Properties predicted by machine learning.

crystal; space group; system; theory; remark; result
ZnAu₂F₈; P2₁/c, No. 14; F–Au antisite pair, charge: 0; ML-r2SCAN meta-GGA; -; energy required to interchange two atoms on nearby lattice sites 4.09 eV
AlN(10-10)/Nb₃Te interface; -; -; ML-r²SCAN with HSE06 band edges; this method failed a lab check; Schottky barrier Φn 2.54 eV
Li₂Au₃N₅; C2/m, No. 12; point defect V_N (q = 0), at the N-rich extreme; ML-r2SCAN meta-GGA; -; ΔEf 0.64 eV
SmAc₃Be₄O₁₀; P1, No. 1; temperature: 300; ML-r2SCAN meta-GGA; -; isotopically pure average lattice thermal conductivity at 300 K (r2SCAN, BTE) 1.73 W/(m K)
SrNi₂S₄; P2₁/m, No. 11; -; ML-HSE06+D3; -; estimated band gap 1.73 eV
Re(10-10)/1L MoTe₂; -; -; ML-r²SCAN+rVV10 with HSE06 band edges; this method failed a lab check; Schottky barrier Φn 0.69 eV
amorphous Mg64Si36 oxynitride with 21% N; -; -; ML-r²SCAN with HSE06's shift; "a learned potential made the glass; this method failed a lab check"; estimated optical gap E_opt from Tauc extrapolation 4.67 eV
crystalline Ag₃Ni/a-Al₂O₃ stack; -; -; ML-r2SCAN meta-GGA; "a learned potential made the glass; this method failed a lab check"; effective workfunction Φ_eff 4.48 eV